A fitted model's guesses for materials that may not exist (not simulated directly)

[ML-r²SCAN+rVV10] Co(0001) on top of Li2O(111) (antifluorite type) (remark: this method failed a lab check): work of separation = 0.66 J/m²